These calculated values have been blurred a little, so none is exact.

For the Ta–Ga complex (Ta(Zr)–Ga(Zr)) in monoclinic zirconia (P21/c, #14), approximate PBE0 gives the (0/+1) thermodynamic transition level above the valence band edge as about 0.37 eV.
Property: segregation energy relative to the bulk; system: As for Si in the film (site 8, with 7 Ti and 1 Si as neighbours) at a contact of amorphous Ti0.50Si0.50 on Si, sample 1; approximate r²SCAN (VASP, relaxed) value: about -1.17 eV.
The approximate r²SCAN (Ansatz, on a learned potential's structure, mesh ang: 32) data give the grain boundary segregation energy per defect for the Mo Σ9(221) grain boundary with a vacancy at the loose site as about -0.75 eV.
Next is In2Se3-tet on HfSe3, where approximate r²SCAN+rVV10 with HSE06 band edges puts the conduction band offset ΔE_c (positive if lower in HfSe3) at about 1.1 eV.
Density functional theory with approximate HSE06+SOC puts the valence band offset ΔE_v (positive if lower in GaP) for the AlxGa1−xP (x = 0.8125)/GaP heterojunction (substrate: Al0.375Ga0.625P(001)) at -0.30 eV.
For Al on Zn's site next to Al on Zn's site in zinc-blende ZnS (F-43m), we find the approximate HSE06 (0/+2) thermodynamic transition level above the valence band edge to be 3.0 eV.
The approximate HSE06 value of the (−1/0) thermodynamic transition level above the valence band edge for the Si–P complex (Si(Hf)–P(Si)) in tetragonal hafnium silicate (HfSiO4) (I41/amd, #141) is 5.05 eV.
The approximate r²SCAN (VASP, relaxed) change in electron Schottky barrier height for the Sn-doped a-Ti0.33(Si,Ge)0.67/Si0.5Ge0.5 contact (sample 4, dopant on Ge site 4 in plane 2, next to 1 Ti, 3 Ge and 1 Si) is 0.0 eV.
In the case of the Sr3Hf/a-SiO2 interface (remark: a learned potential made the glass), the unrelaxed work of separation from approximate r2SCAN is about 3.72 J m-2.
System: Ta migration by the vacancy mechanism in HfO2 (Pca21, polar orthorhombic, on Hf's site, paired with a vacancy of Hf, charge -3); functional: approximate r2SCAN; migration barrier ΔE_m in all three dimensions (upper limit): 4.7 eV.
Property: E_rel (lowest found at r = 3.85 Å, q = -1, zero at the nearest pair); system: the Sn–B complex (Sn(Si)–B(Si)) in silicon-I; approximate r2SCAN value: -0.04 eV.
The approximate HSE06 value of the metastable (−1/0) thermodynamic transition level below the conduction band edge for the vacancy–N complex (Vac(Se)–N(Se)) in sphalerite zinc selenide is about 1.12 eV.
